Estimated by a model fitted to DFT

With surrogate HSE06 hybrid DFT, we obtain for the Nb–Li complex (Nb_Hf–Li_i) in m-hafnium oxide a pairing energy (neutral pair from neutral constituents, positive if bound) of 1.45 eV.
Calculations on the F–Fe complex (F_O–Fe_Be) in alpha-beryllium oxide with surrogate HSE06 hybrid DFT yield a pairing energy (F_O (q = -1) + Fe_Be (q = 0) ⇌ (F_O-Fe_Be) (q = -1), positive if bound) of 3.19 eV.
With ML-HSE06 hybrid DFT, we obtain for the Zn–Mn complex (Zn_La–Mn_i) in hexagonal lanthanum oxide (P-3m1) a pairing energy (Zn_La (q = -1) + Mn_i (q = +3) ⇌ (Zn_La-Mn_i) (q = +2), positive if bound) of 1.7 eV.
Calculations on the Ca–Pt complex (Ca_Si–Pt_Si) in Si (silicon) with ML-predicted HSE06 hybrid DFT yield a pairing energy (Ca_Si (q = 0) + Pt_Si (q = +1) ⇌ (Ca_Si-Pt_Si) (q = +1), positive if bound) of 1.64 eV.